A machine-learned model estimated all of the following values to approximate the stated functional; they are not calculations or measurements. Some random noise has been added.

The predicted interface segregation energy for one selenium atom in place of a host Si atom at the interface of ScSi (CrB type) on SiGe(110) (remark: an idealized interface), using ML-predicted r²SCAN, is -3.3 eV.
When a film of Pt(001) on O-terminated delafossite-structured PdCoO2(0001) with sulfur at a dose of 1.2e15 cm^-2 at the interface (remark: this method has passed no lab check, and failed one on pairs that react) is treated with ML-predicted r2SCAN+rVV10, the relaxed separation energy per unit area is 0.32 J/m^2.
For the Hf-N pair (Hf_{Si}–N_{i}) in elemental silicon, the ML-predicted HSE complex binding energy for neutral defects (energy cost of separating the pair) is 2.2 eV.
As for an extra hydrogen atom between lattice sites at the junction of a-HfO2 and Ge(100) (remark: an idealized interface; a learned potential made the glass), the energy of segregation (dopant at the optimal interface site minus dopant in the semiconductor) with ML-predicted r²SCAN comes out at -1.9 eV.
We consider a silicon–niobium defect pair (Si_O–Nb_Ce) in ceria (CeO2), for which the ML-predicted HSE pair binding energy (positive = bound) for neutral pair from neutral constituents is 3.50 eV.
In the ML-predicted HSE description of the (Co_Si + Cl_Si) complex in silicon, the complex binding energy (neutral defects, > 0 is attractive) is 1.8 eV.
Here the pair binding energy for neutral defects (positive if bound) for the Co_i–O_Ge complex in germanium (Ge) is given by ML-predicted HSE as about 2.39 eV.
The ML-predicted HSE functional places the Eb (> 0 is attractive) for neutral defects for Sc on Ge's site next to Sn on Si's site in zinc-blende SiGe (F-43m, an ordered alloy) at 0.4 eV.
Based on ML-predicted HSE, the binding energy E_b (neutral pair from neutral constituents, isolated defects minus complex) for H on a lattice site complexed with Fe on a lattice site in diamond cubic silicon (Fd-3m) is estimated at about 1.7 eV.
[ML-predicted r²SCAN] The work of separation for the Ru(0001)/X1 oxyorthosilicate-structured La2SiO5(-101) junction incorporating aluminum at 6.9 atoms per nm² (remark: not checked against measurements) is 1.0 J/m^2.
In this work, the work of separation (relaxed separated slabs minus the joined interface, per unit area, with the impurity on its preferred side) for Co(0001) on ζ-Fe2N-structured Mo2C(101) with boron impurities at 1.4e15 cm⁻² trapped beneath the film (remark: not checked against measurements) at the ML-predicted r²SCAN level is 4.45 J/m^2.
The value we adopt for the ML-predicted HSE binding energy E_b (neutral pair from neutral constituents, positive means attraction) of a Cu interstitial paired with an Au substitutional on Zn in ZnTe is 1.93 eV.
Here the relaxed work of separation for the interface between Pd(001) and delafossite-structured PtCoO2(01-12) containing 5.8e14 atoms/cm² of zirconium (remark: this method has passed no lab check, and failed one on pairs that react) is given by ML-predicted r2SCAN+rVV10 as about 3.7 J/m^2.
At the ML-predicted r²SCAN level, the segregation energy for a-ScTaO4 on Si(100) with beryllium on the Si sublattice at the interface (remark: an idealized interface; a learned potential made the glass) is -1.2 eV.
